1. Na4 Se4 Si1 (Pnma): ML-r²SCAN compression modulus 23.5 GPa
2. amorphous SiO2/HfO2 with an oxide layer of 50% Nb and 50% V: ML-r²SCAN (remark: a learned potential made the glass; this method failed a lab check; the HfO2 is largely crystalline) V_t shift -0.267 V
3. cubic Cs2TeCl6 (110)/rhombohedral ScAlCO (01-12): ML-r²SCAN+rVV10 (remark: this method failed a lab check) separation work 0.54 J m⁻²
4. In1 Sb2 Se1 (P63/mmc), neutral missing Se atom, Se-rich: ML-r²SCAN+rVV10 E_f 1.99 eV
5. Ag2 Cs1 Te2 (P-1), Zn replacing Cs, in the growth that favours it most: ML-r²SCAN with HSE06 band edges (remark: further charges may be stable) formation energy with the Fermi level at midgap 1.61 eV
6. Si4C4O (P-3m1), (0001) surface: ML-r²SCAN surface energy σ 2.25 J m⁻²
7. amorphous La69Si31 oxynitride with 47% N: ML-r²SCAN+rVV10 (remark: a learned potential made the glass) formation energy per atom (E_form) -2.55 eV/atom
8. a-Ge0.08Sb0.04Te0.19S0.69: ML-r²SCAN+rVV10 (remark: a learned potential made the glass) formation energy per atom (E_form) 0.01 eV/atom
9. Hf1 Mg3 O9 Sn2 (P2/c): ML-TASK estimated electronic band gap 4.89 eV
10. amorphous silicon lanthanum magnesium oxynitride (La/(Si+La+Mg) = 0.33, Mg/(Si+La+Mg) = 0.3, N/(N+O) = 0.53): ML-r²SCAN (remark: a learned potential made the glass) static relative permittivity 16.9
11. interface of Al0.875Ga0.125As0.8125P0.1875 with Al0.75Ga0.25As0.75Sb0.25 (substrate: GaAs(001)): ML-HSE06 with spin–orbit coupling (remark: this method failed a lab check) band offset VBM(Al0.875Ga0.125As0.8125P0.1875) − VBM(Al0.75Ga0.25As0.75Sb0.25) -0.64 eV
12. Pt3Si/CdS (0001) Schottky junction: ML-r²SCAN interface energy 0.92 J m⁻²